Estimates for ideal, clean interfaces

hexagonal Ru (101̄0) on top of tetragonal Bi₂O₂Te (112)
functional: ML-estimated r2SCAN+rVV10
remark: this method failed a lab check: work of separation
work of separation: 1.94 J/m²

hexagonal Hf₅Al₃N (101̄0) on top of orthorhombic AgCuS (010)
functional: ML-estimated r2SCAN+rVV10
remark: this method failed a lab check: work of separation
work of separation: 2.93 J/m²

hexagonal Ti (0001) on top of cubic LaNi₂ (111)
functional: ML-estimated r2SCAN+rVV10
work of separation: 2.91 J/m²

monoclinic NbSb₂ (201̄) on top of orthorhombic Ni₂Si (001)
functional: ML-estimated r2SCAN+rVV10
work of separation: 2.36 J/m²

tetragonal HfH₂ (101) on top of hexagonal Zr₂InN (101̄0)
functional: ML-estimated r2SCAN+rVV10
work of separation: 1.37 J/m²

R-3m BaTiF6(10-10) on Pa-3 MgTe2(100)
functional: ML-estimated r2SCAN+rVV10
work of separation: 0.42 J/m²

tetragonal MoO₂ (001) on top of cubic BAs (110)
functional: ML-estimated r2SCAN+rVV10
remark: this method failed a lab check: work of separation
work of separation: 1.54 J/m²

hexagonal MoP (101̄0) on top of cubic Cs (100)
functional: ML-estimated r2SCAN+rVV10
work of separation: 1.09 J/m²